Surrogate-model predictions

We ran ML-predicted r2SCAN+rVV10 on a film of C2/m Hf2Te(100) on C222_1 Y3TaO7(100) (remark: this method failed a lab check: work of separation) and found that its work of separation is 1.8 J/m².